non-crystalline Si$_{0.72}$B$_{0.18}$K$_{0.1}$O$_{1.76}$ by ML-r2SCAN with HSE06's shift (remark: a learned potential made the glass; this method failed a lab check) => estimated Tauc gap 7.46 eV
amorphous Bi75Al25 oxide by ML-r2SCAN meta-GGA (remark: a learned potential made the glass) => static dielectric constant 21.4
non-crystalline Si$_{0.87}$Ta$_{0.13}$O$_{2.065}$ by ML-r2SCAN+rVV10 (remark: a learned potential made the glass) => Young's modulus 67 GPa
Cs$_4$AtBr$_3$ (space group No. 65) by ML-r2SCAN meta-GGA => electronic permittivity by r2SCAN 2.61
Ta$_3$V$_2$Hf$_3$ (space group No. 71) by ML-r2SCAN meta-GGA => formation energy 0.04 eV/atom
(0 1 1) NaAgMoO$_4$ surface (space group No. 74), from the bulk band edges by ML-HSE06 hybrid DFT => ionization energy 5.83 eV
Pt in the Rh matrix (T = 500 K) by ML-r2SCAN meta-GGA => free energy of segregation to grain boundaries -0.22 eV
Cmcm TiSi2(010) on Fm-3m CaO(100) by ML-r2SCAN+rVV10 with HSE06 band edges (remark: this method failed a lab check) => electron barrier 1.32 eV
LiZn2BS4 (space group Pmc21) by ML-HSEsol => static dielectric constant 7.8
(1 0 1) Ta$_5$Ir$_2$Rh$_2$B$_2$ surface (space group No. 65) by ML-r2SCAN meta-GGA => work function 4.62 eV
Al$_{0.375}$Ga$_{0.625}$As$_{0.375}$P$_{0.625}$/ZnS$_{0.8125}$Te$_{0.1875}$ heterojunction, (001) orientation, at the in-plane lattice constant of GaAs by ML-HSE06 with spin–orbit coupling (remark: this method failed a lab check) => hole barrier from the first layer into the second 0.44 eV
Cr(110)–single-layer PtS$_2$ interface by ML-r2SCAN+rVV10 => unrelaxed work of separation 2.63 J/m²